Rough figures, taken from calculations and perturbed at random.

Question: For Ga on Al's site next to a vacancy of N in wurtzite AlN (P63mc), what is the (+2/+1) thermodynamic transition level above the valence band edge in approximate r²SCAN? Answer: 0.55 eV.
Note on orthorhombic Ag3PSe4(010)/InSe(0001) (P-6m2): ideal work of separation with approximate r2SCAN+rVV10 is about 0.29 J/m².
The table lists the approximate r2SCAN (VASP, unrelaxed) energy of segregation from the bulk for the Sb-on-Si defect in atomic layer 5 (site 8, next to 4 Si atoms) of the Si/amorphous Ti0.50Si0.50 junction, wide sample 1 as -0.3 eV.
For a PbTiO3/Ba0.5Pb0.5TiO3 heterostructure on PbTiO3(001), the approximate dielectric-dependent hybrid+SOC valence band step from the second layer to the first layer is about 0.21 eV.
In the case of P for Si in plane 1 (site 4, with 2 Ti and 3 Ge as neighbours) at a contact of amorphous Ti0.62(Si,Ge)0.38 on Si0.5Ge0.5, sample 1, the energy of segregation from the bulk from approximate r2SCAN (VASP, relaxed) is about -1.03 eV.
For C(O)–La(Hf) in monoclinic hafnium dioxide (P21/c), the approximate HSE06 metastable (+1/0) thermodynamic transition level below the conduction band edge is about 2.8 eV.
Our approximate HSE06 estimate of the (0/-1) thermodynamic transition level below the conduction band edge for C(Si)–Va(O) in α-quartz silicon dioxide (remark: C_Si–v_O(0) may not be converged; C_Si–v_O(0) has rearranged away from the named sites) is about 1.06 eV.
According to approximate HSE06, the Eb (positive = bound) for Ge(Si)⁰ + In(Si)⁰ ⇌ (Ge(Si)-In(Si))⁰ for Ge(Si)–In(Si) in c-elemental silicon (remark: Ge_Si–In_Si(0) may not be converged) equals 0.24 eV.
Method: approximate HSE06; property: (+1/-1) thermodynamic transition level below the conduction band edge; structure: Ge on Si's site next to interstitial Na in alpha-quartz SiO2 (P3221) (remark: the host may rearrange around Ge_Si–Na_i(-1)); value: 2.8 eV.
The approximate r2SCAN+rVV10 with HSE06 band edges data give the valence band step from the substrate to the film for the orthorhombic Cu2MgSiS4(110)/tetragonal YVO4(110) heterojunction as about 3.0 eV.
System: an AlAsP (P fraction 0.4375)/GaAsP (P fraction 0.25) heterostructure on GaAs(001); functional: approximate HSE06+SOC; valence band step from the second layer to the first layer: about -0.6 eV.
For the Mo Σ5(310) GB with interstitial C (site 2) and substitutional C (large-volume site) in a 2× supercell, the approximate r2SCAN (Ansatz, on a learned potential's structure, coarse mesh) segregation energy per defect is about -0.15 eV.
Going by approximate r2SCAN+rVV10, the ideal work of separation for Cr(110) on top of TaN(10−10) (tungsten carbide type) should be about 3.41 J/m².
Going by approximate r²SCAN, the highest transition state energy for dopant hopping for O migration by the vacancy mechanism in Ge (Fd-3m, diamond-cubic, on Ge's site, paired with a vacancy of Ge, charge 0) (remark: At the lowest form or the saddle a carrier is only weakly bound, and spreads over much of the supercell) should be about 1.62 eV.
